Machine-learning estimates.

When amorphous 74.2SiO<sub>2</sub>·14.5Al<sub>2</sub>O<sub>3</sub>·11.3Y<sub>2</sub>O<sub>3</sub> is calculated with ML-r2SCAN+rVV10 (remark: a learned potential made the glass), the Young's modulus of elasticity is 84 GPa.
When amorphous Si<sub>24</sub>Te<sub>36</sub>Se<sub>40</sub> is calculated with ML-r2SCAN+rVV10 (remark: a learned potential made the glass), the Young's modulus of elasticity is 13 GPa.
When amorphous 57.8MgO·35.3SrO·7Al<sub>2</sub>O<sub>3</sub> is calculated with ML-r2SCAN+rVV10 (remark: a learned potential made the glass), the Young's modulus of elasticity is 86 GPa.
We ran ML-r2SCAN+rVV10 on amorphous 85.2Al<sub>2</sub>O<sub>3</sub>·14.8MgO (remark: a learned potential made the glass) and found that its Young's modulus of elasticity is 157 GPa.